compound  space group  method  shear modulus [GPa]
monoclinic Ni4GeB  C2/c, monoclinic  ML-r²SCAN  62
tetragonal AlNi2Ti2  P4/mbm, tetragonal  ML-r²SCAN  74
hexagonal Sn3CuZr5  P-62m, hexagonal  ML-GGA-PBEsol  66
orthorhombic CuCa  Cmcm, orthorhombic  ML-GGA-PBEsol  19.5
NaMoSbO6  Ima2  ML-r²SCAN  60
monoclinic YSc2Sb3Pd6  Pm, monoclinic  ML-r²SCAN  34.6
monoclinic Sc6BaTe8  P2/m, monoclinic  ML-r²SCAN  28.1
hexagonal CoHf6F2  P-62m, hexagonal  ML-r²SCAN  69